Learned estimates of DFT results for possibly hypothetical materials:

With ML-r²SCAN+rVV10 with HSE06 band edges, we obtain for Fm-3m PbSe(100) on R-3c AlF3(10-14) a valence band offset (PbSe relative to AlF$_{3}$) of 7.04 eV.